Estimates, from a fitted model

The ML-estimated tensile modulus exhibited by Sc<sub>1.96</sub>Ni<sub>2</sub>Al<sub>1.04</sub> is 142 gigapascals.